## Sb₄PdCo₃ (space group Pmm2)
ML-DFT (r2SCAN) results
interband ε2 (0.5 eV): 51

## Cu2IrGe2 (space group P4/mbm)
ML-DFT (r2SCAN) results
interband ε2 (0.5 eV): 29

## Rh₂Pd₃Sr₈ (space group Cmmm)
ML-DFT (r2SCAN) results
interband ε2 (0.5 eV): 39

## Au₃Zn₂V₁₆Mg (space group P6₃mc)
ML-DFT (r2SCAN) results
interband ε2 (0.5 eV): 105

## Co3Ge4 (space group C2/m)
ML-DFT (r2SCAN) results
interband ε2 (0.5 eV): 40

## HfPdSe₄ (space group P2/m)
ML-r2SCAN+rVV10 results
interband ε2 (0.5 eV): 6

## In₂Cu₂Mg (space group P-3m1)
ML-DFT (r2SCAN) results
interband ε2 (0.5 eV): 13

## Ba2Pd6ZnCa (space group C2/m)
ML-DFT (r2SCAN) results
interband ε2 (0.5 eV): 28

## Ni4Si3 (space group P42/n)
ML-DFT (r2SCAN) results
interband ε2 (0.5 eV): 50

## Au₄Ca₄Ba₃ (space group Immm)
ML-DFT (r2SCAN) results
interband ε2 (0.5 eV): 62

## SrMgZn3 (space group P42/mmc)
ML-DFT (r2SCAN) results
interband ε2 (0.5 eV): 70

## Hf4SiAs (space group P4/mcc)
ML-DFT (r2SCAN) results
interband ε2 (0.5 eV): 36

## ScPd14C (space group P4/mmm)
ML-DFT (r2SCAN) results
interband ε2 (0.5 eV): 109

## Ni₃Er₂Si₅ (space group Ibam)
ML-DFT (r2SCAN) results
interband ε2 (0.5 eV): 66

## PdScSe (space group Cmcm)
ML-DFT (r2SCAN) results
interband ε2 (0.5 eV): 10

## Sc₂Hf₂Cu₃ (space group C2/m)
ML-DFT (r2SCAN) results
interband ε2 (0.5 eV): 66

## MgRu₂Fe₄Si (space group P-4m2)
ML-DFT (r2SCAN) results
interband ε2 (0.5 eV): 45

## Co₆Fe₃Eu₂BaGe₆ (space group I4/mmm)
ML-DFT (r2SCAN) results
interband ε2 (0.5 eV): 47

## In₄Ir₃MgCa₂ (space group P-4m2)
ML-DFT (r2SCAN) results
interband ε2 (0.5 eV): 82

## SnInIr₁₄ (space group P4/mmm)
ML-DFT (r2SCAN) results
interband ε2 (0.5 eV): 154

## GaPdCuCa (space group F-43m)
ML-DFT (r2SCAN) results
interband ε2 (0.5 eV): 47

## In₂IrMnZn (space group I-4m2)
ML-DFT (r2SCAN) results
interband ε2 (0.5 eV): 45

## AlPd₂Nb₈ (space group Imm2)
ML-DFT (r2SCAN) results
interband ε2 (0.5 eV): 125

## Al₅Mn₄Y₂ (space group Fmmm)
ML-DFT (r2SCAN) results
interband ε2 (0.5 eV): 55